ML-r²SCAN+rVV10 predicts that amorphous N70Al30 oxide (remark: a learned potential made the glass) has a formation energy of -1.66 eV/atom.

ML-r²SCAN+rVV10 gives amorphous Sb50As4Se46 (remark: a learned potential made the glass) a formation energy of -0.10 eV/atom.